Machine-learning estimates, not calculations

## monoclinic hafnium dioxide (P21/c), silver substituting for hafnium adjacent to tin substituting for hafnium
ML-predicted DFT-HSE06 results
remark: shallow levels aren't counted
transition level ε(+/0) measured from the VBM: 0.47 eV

## monoclinic zirconium oxide (P21/c), arsenic substituting for oxygen adjacent to strontium substituting for zirconium
ML-predicted DFT-HSE06 results
remark: shallow levels aren't counted
transition level ε(0/-) measured from the VBM: 2.68 eV

## 4H-SiC (P63mc), P on Si's site next to interstitial Cu
surrogate DFT-HSE06 results
remark: shallow levels aren't counted
transition level ε(+/0) measured down from the CBM: 1.08 eV

## α-Al2O3 (R-3c), Be on Al's site next to Ge on Al's site
ML-DFT-HSE06 results
binding energy of the complex for Fermi energy at mid-gap (positive = bound): 0.72 eV

## hexagonal trisilicon tetranitride (Si3N4) (P63/m), interstitial vanadium diffusion, β-phase, +1 charge state
ML-predicted DFT-r2SCAN results
migration barrier: 0.61 eV

## gallium mononitride (GaN), boron substituting for gallium adjacent to a nickel interstitial
surrogate DFT-HSE06 results
binding energy of the complex for neutral defects (positive = bound): 0.75 eV

## cubic calcium difluoride, scandium substituting for calcium adjacent to a cobalt interstitial
ML-estimated DFT-HSE06 results
remark: shallow levels aren't counted
transition level ε(+/0) measured from the VBM: 7.63 eV

## tetragonal tin(IV) oxide (SnO2) (P42/mnm), Ti(i) diffusion, rutile, +2 charge state
surrogate DFT-HSE06 results
migration barrier: 1.21 eV

## monoclinic indium gallium zinc oxide (InGaZnO4) (P2/m), beryllium substituting for zinc adjacent to germanium substituting for zinc, an ordered alloy
surrogate DFT-HSE06 results
binding energy of the complex for Be(Zn)⁰ + Ge(Zn)²⁺ -> (Be(Zn)–Ge(Zn))²⁺ (positive = bound): 0.09 eV

## 2H-molybdenum(IV) sulfide (P63/mmc), boron substituting for molybdenum adjacent to carbon substituting for molybdenum
ML-estimated DFT-HSE06 results
binding energy of the complex for neutral defects (positive = bound): 0.77 eV

## quartz (silicon(IV) oxide) (P3221), bromine substituting for oxygen adjacent to sodium substituting for silicon
estimated DFT-HSE06 results
binding energy of the complex for Fermi energy at the valence band edge (positive = bound): 2.22 eV

## indium monophosphide (InP), K(i) diffusion, +1 charge state
ML-estimated DFT-HSE06 results
migration barrier: 1.19 eV

## C (Fd-3m), I on C's site next to a vacancy of C
ML-DFT-HSE06 results
binding energy of the complex for neutral defects (positive = bound): 11.63 eV

## diamond cubic Si (Fd-3m), Bi on Si's site next to interstitial Cu
surrogate DFT-HSE06 results
remark: shallow levels aren't counted
transition level ε(2+/+) measured from the VBM: 0.62 eV

## tetragonal hafnium(IV) silicate (HfSiO4) (I41/amd), indium substituting for silicon adjacent to a copper interstitial
ML-DFT-HSE06 results
remark: shallow levels aren't counted
transition level ε(+/0) measured from the VBM: 2.77 eV

## β-gallia (C2/m), yttrium substituting for gallium adjacent to a chromium interstitial
ML-estimated DFT-HSE06 results
binding energy of the complex for Y(Ga)⁰ + Cr(i)³⁺ -> (Y(Ga)–Cr(i))³⁺ (positive = bound): 0.01 eV

## germanium (Ge), silicon on a lattice site adjacent to titanium on a lattice site
estimated DFT-HSE06 results
binding energy of the complex for neutral defects (positive = bound): -0.01 eV

## ceria (CeO2) (Fm-3m), Se on O's site next to interstitial Li
estimated DFT-HSE06 results
remark: shallow levels aren't counted
transition level ε(5+/3+) measured from the VBM: 0.83 eV

## zinc-blende SiGe, phosphorus substituting for germanium adjacent to selenium substituting for germanium, an ordered alloy
ML-DFT-HSE06 results
remark: shallow levels aren't counted
transition level ε(3+/2+) measured from the VBM: 0.29 eV

## zinc monoxide (ZnO), chlorine substituting for oxygen adjacent to silicon substituting for zinc
ML-estimated DFT-HSE06 results
binding energy of the complex for Cl(O)⁺ + Si(Zn)²⁺ -> (Cl(O)–Si(Zn))³⁺ (positive = bound): -1.72 eV

## gallium monoarsenide (GaAs), calcium substituting for gallium adjacent to a gallium interstitial
ML-DFT-HSE06 results
binding energy of the complex for neutral defects (positive = bound): 1.93 eV

## cubic dicopper oxide (Cu2O) (Pn-3m), Br(i) diffusion, cuprite, +1 charge state
ML-DFT-r2SCAN results
migration barrier: 0.46 eV

## monoclinic hafnium zirconate (HfZrO4) (Pc), boron substituting for hafnium adjacent to phosphorus substituting for zirconium, an ordered alloy
estimated DFT-HSE06 results
remark: shallow levels aren't counted
transition level ε(4-/5-) measured down from the CBM: 0.1 eV

## aluminium nitride (AlN), tellurium substituting for nitrogen adjacent to a nitrogen interstitial
estimated DFT-HSE06 results
remark: shallow levels aren't counted
transition level ε(+/0) measured from the VBM: 1.99 eV

## α-quartz germanium oxide, sodium substituting for germanium adjacent to yttrium substituting for germanium
surrogate DFT-HSE06 results
binding energy of the complex for Na(Ge)²⁻ + Y(Ge)⁻ -> (Na(Ge)–Y(Ge))³⁻ (positive = bound): -0.26 eV

## bixbyite indium sesquioxide (Ia-3), sodium substituting for indium adjacent to zirconium substituting for indium
ML-estimated DFT-HSE06 results
remark: shallow levels aren't counted
transition level ε(2+/+) measured down from the CBM: 2.54 eV

## aluminium arsenide (AlAs), Ga(i) diffusion, +3 charge state
ML-DFT-r2SCAN results
migration barrier: 1.21 eV

## ZnTe (F-43m), C on Te's site next to interstitial vanadium (V, which isn't a vacancy)
surrogate DFT-HSE06 results
remark: shallow levels aren't counted
transition level ε(0/-) measured from the VBM: 1.13 eV